Machine-learning estimates, not calculations

The (F_Si–Mg_Si) defect complex in 4H-carborundum was studied in ML-DFT-HSE06, where its E_b for F_Si[+] + Mg_Si[-] → (F_Si-Mg_Si)[0] (positive if bound) equals 2.25 eV.